# A fitted model's guesses

## tetragonal LiAl₄Ag₃S₈ (I-42d, #122)
ML-r2SCAN results
single-crystal elastic constant C33: 85 GPa

## Mg8InAg4Sn7 (R-3)
ML-r2SCAN results
single-crystal elastic constant C33: 79 GPa

## tetragonal Ba₉Sr₁₀Ga₄Ag (P4mm, #99)
ML-r2SCAN results
single-crystal elastic constant C33: 24 GPa

## tetragonal Sr₃Sc₃Ti₉PdAu₇ (P4mm, #99)
ML-r2SCAN results
single-crystal elastic constant C33: 119 GPa

## monoclinic Tl₂Sn₂Si₂O₇ (Cc, #9)
ML-r2SCAN results
single-crystal elastic constant C33: 61 GPa

## hexagonal CeC₆ (P6₃/mmc, #194)
ML-r2SCAN results
single-crystal elastic constant C33: 184 GPa

## rhombohedral Hf₂₁Ge₃N₄O₄ (R32, #155)
ML-r2SCAN results
single-crystal elastic constant C33: 291 GPa

## hexagonal Hf₂NiP₂ (P6₃/mmc, #194)
ML-r2SCAN results
single-crystal elastic constant C33: 254 GPa

## MgCuAu2 (Cmcm)
ML-r2SCAN results
single-crystal elastic constant C33: 163 GPa

## tetragonal Sc₃Si (I-4, #82)
ML-r2SCAN results
single-crystal elastic constant C33: 135 GPa

## tetragonal OZr₃Ni₂ (P4mm, #99)
ML-r2SCAN results
single-crystal elastic constant C33: 220 GPa

## rhombohedral InTi₄S₈ (R-3m, #166)
ML-r2SCAN results
single-crystal elastic constant C33: 25 GPa

## orthorhombic VW₄Cr₃ (Immm, #71)
ML-r2SCAN results
single-crystal elastic constant C33: 490 GPa

## Cs9Cd2B3As14 (C2/c)
ML-r²SCAN+rVV10 results
single-crystal elastic constant C33: 29 GPa

## monoclinic Ag₂SnF₈ (C2/m, #12)
ML-r2SCAN results
single-crystal elastic constant C33: 92 GPa

## trigonal BaMgNiGa₂ (P-3m1, #164)
ML-r2SCAN results
single-crystal elastic constant C33: 95 GPa

## orthorhombic BiNbO₂(SeO₃)₂ (Aem2, #39)
ML-r²SCAN+rVV10 results
single-crystal elastic constant C33: 121 GPa

## monoclinic Si₅H₈O₅Zn (P2₁/c, #14)
ML-r²SCAN+rVV10 results
single-crystal elastic constant C33: 26 GPa

## tetragonal Y₃Ni₃B₈IrRh (I4/mmm, #139)
ML-r2SCAN results
single-crystal elastic constant C33: 365 GPa

## rhombohedral Ba₆Sr₈Ti (R-3, #148)
ML-r2SCAN results
single-crystal elastic constant C33: 19 GPa

## orthorhombic MoCrSi₄ (Cmmm, #65)
ML-r2SCAN results
single-crystal elastic constant C33: 484 GPa

## tetragonal Mg₂PtPd₄ (I4/mmm, #139)
ML-r2SCAN results
single-crystal elastic constant C33: 181 GPa

## rhombohedral Sc₅B₄ (R-3m, #166)
ML-r2SCAN results
single-crystal elastic constant C33: 162 GPa

## Ti3IrAu8 (R3m)
ML-r2SCAN results
single-crystal elastic constant C33: 236 GPa